Estimates from a network trained on simulations for known or invented materials (not simulated directly):

With ML-r2SCAN, we obtain for Ga$_2$CdBeMg$_3$Te$_6$ (space group I4$_1$/a, no. 88) an incompressibility of 34.9 GPa.
With ML-r2SCAN, we obtain for Zr$_{12}$NiP$_2$Au$_3$ (space group Fm$\bar{3}$m, no. 225) an electrical resistivity at 300 K of 137 μΩ-cm.
Calculations on TaSr$_3$LiO$_6$ (space group R$\bar{3}$c, no. 167) with ML-r2SCAN0 yield a formation enthalpy of -3.11 eV per atom.
With ML-r2SCAN+rVV10, we obtain for InNiTlI$_6$ (space group R3, no. 146) (at 300 K) a lattice contribution to thermal conductivity in the isotopically pure limit of 0.40 W/m-K.
With ML-r2SCAN with HSE06 band edges, we obtain for N on Se's site in YSc3Se6 (space group P21/m) (in the growth that favours it most) (remark: further charges may be stable) a formation energy ΔE$_f$ with the Fermi level at the center of the bandgap of 1.30 eV.
With ML-r2SCAN+rVV10, we obtain for Nd$_4$As$_2$Te$_3$ (space group P4/ncc, no. 130) (remark: without LO-TO splitting) a highest optical phonon frequency at Γ of 207 1/cm.
Calculations on Bi$_3$Zn$_3$Mg$_3$Sb (space group P$\bar{1}$, no. 2) with ML-r2SCAN+rVV10 yield a formation enthalpy of -0.10 eV per atom.
With ML-r2SCAN+rVV10 with HSE06 band edges, we obtain for monolayer WSSe (Se side down) on In(101) (remark: this method failed a lab check) an E$_c$ − E$_F$ at the interface of 0.70 eV.